Estimates, from a fitted model

# ML-estimated highest phonon frequency [wavenumbers]; ML-estimated bulk modulus B [GPa]; ML-estimated thermal conductivity [W/(m K)]
C₂CsFPb₂ [No. 148] | 1000 26.6 3.04
InP0.83Sb0.17 | 320 64 9.6
Si2H2S3 | 2200 11.0 4.13
Ca₃F₅NNi | 670 88 2.48
BrH₄O₄Ta | 3400 27.4 1.46
KN₂Sn | 750 72 9.3
Fe2O4Tb | 680 137 4.20
Ca₄Nb₈O₂₅Rb₂ | 930 93 1.54